Rough figures, taken from calculations and perturbed at random

Within approximate HSE06, Nb on Hf's site next to Si on Hf's site in monoclinic HfO2 (remark: some electrons of Si_Hf(-2) may be the host's own) is found to have a binding energy (attraction positive) for Nb_Hf(-1) + Si_Hf(-2) → Nb_Hf–Si_Hf(-3) of -0.33 eV.

Within approximate HSE06, a Ti atom occupying a Si site beside Cl replacing a C atom in 4H-SiC (space group P63mc) is found to have a binding energy of the complex formed via Cl_C(+1) + Ti_Si(0) → Cl_C–Ti_Si(+1) of 1.13 eV.

Within approximate HSE06, one N atom in an interstitial position and an extra N atom between lattice sites side by side in silicon is found to have a charge-conserving binding energy for N_i(0) + N_i(0) → N_i–N_i(0) of 3.99 eV.

Within approximate HSE06, the nearest-neighbour configuration of one N atom in place of a host O atom and the Ge_Al substitutional defect in α-Al2O3 (space group R-3c) is found to have a binding energy (attraction positive) for Ge_Al(+1) + N_O(-1) → Ge_Al–N_O(0) of 1.61 eV.